Properties predicted by machine learning for real and hypothetical materials

La3Ti/a-SiO2 / ML-r2SCAN (remark: a learned potential made the glass) / work of separation W_sep without relaxation: 2.9 J m-2
crystalline TcTiN2/a-HfSiO4 / ML-r2SCAN (remark: a learned potential made the glass) / work of separation W_sep without relaxation: 1.2 J m-2
Hf3Mg/a-SiO2 / ML-r2SCAN (remark: a learned potential made the glass) / work of separation W_sep without relaxation: 2.0 J m-2
Ti3Ag/a-SiO2 / ML-r2SCAN (remark: a learned potential made the glass) / work of separation W_sep without relaxation: 1.6 J m-2
crystalline Al3MoC4/a-Al2O3 / ML-r2SCAN (remark: a learned potential made the glass) / work of separation W_sep without relaxation: 2.5 J m-2
La3Nb/a-HfSiO4 / ML-r2SCAN (remark: a learned potential made the glass) / work of separation W_sep without relaxation: 2.7 J m-2
crystalline W3YN4/a-ZrO2 / ML-r2SCAN (remark: a learned potential made the glass) / work of separation W_sep without relaxation: 2.3 J m-2
crystalline Zr3Hf/a-ZrO2, with 2 interfacial O atoms per nm² / ML-r2SCAN (remark: a learned potential made the glass) / work of separation W_sep without relaxation: 4.2 J m-2